Machine-learning estimates, not calculations

Crystal & Functional & Remark & Work of separation [J/m²] \\
\hline
P4/nmm BiOBr(001) on R-3m Sr2NBr(10-11) & ML-r²SCAN+rVV10 & - & 0.42 \\
I4/mmm In(101) on Im-3m Nb(100) & ML-r²SCAN+rVV10 & - & 2.88 \\
monoclinic TaSe3 (001) on a cubic HfO2 (110) substrate & ML-r²SCAN+rVV10 & this method failed a lab check: work of separation & 0.54 \\
cubic ZnTe (111)B on a zinc-blende BN (111)B substrate & ML-r²SCAN+rVV10 & - & 1.2 \\
cubic FeCo (110) on an orthorhombic P2O5 (100) substrate & ML-r²SCAN+rVV10 & this method failed a lab check: work of separation & 0.55 \\
tetragonal HfSiS (001) on an orthorhombic BaZnOS (011) substrate & ML-r²SCAN+rVV10 & this method failed a lab check: work of separation & 0.39 \\
tetragonal TaMoN (001) on a monoclinic NbAs2 (20-1) substrate & ML-r²SCAN+rVV10 & - & 1.58 \\
tetragonal TaRu (101) on a chalcopyrite-type ZnSnSb2 (110) substrate & ML-r²SCAN+rVV10 & this method failed a lab check: work of separation & 2.3 \\